Estimates, from a fitted model

Columns: ML-estimated lattice constant c [Å]; ML-estimated shear modulus [gigapascals]; ML-estimated melting temperature [K]; ML-estimated bulk modulus [GPa]
P4/nmm GdSnPO: 11.63 33.5 1476 68
SnAg2SrS4 (I-42m, No. 121): 8.50 15.6 1166 41.4
InTbBa3O6 (R-3c, No. 167): 15.51 47.7 2011 99
AuNbV (I4/mmm, No. 139): 8.69 67 1756 193
AuSb (P42/ncm, No. 138): 8.14 17.8 713 67
CoPH4ClS3.94Se0.06 (P63, No. 173): 7.35 9.9 571 18.8
Ti0.96Ga0.04 (P63/mmc, No. 194): 7.06 45.4 1723 105
Sn0.97Pb0.03Bi4Te7 (P-3m1, No. 164): 25.35 18.4 831 35.4
I4/mcm HgCe2ZnS5: 11.97 27.9 1532 64
Li3Sr2BrO6 (P-62m, No. 189): 6.43 38.1 1326 68
PtBaSb3 (I4mm, No. 107): 10.25 29.2 1296 72
Cd3AlP3 (P63/mmc, No. 194): 14.90 28.8 1173 64
P6/mmm Ca2Si3Al: 5.55 38.6 1295 60
P4/mnc HoAl7Cu2: 11.95 61 1278 95
NbCsTe2 (I-4m2, No. 119): 16.00 17.5 1386 32.0
P4/mbm Sr2SnGe2: 4.755 24.4 1164 43.1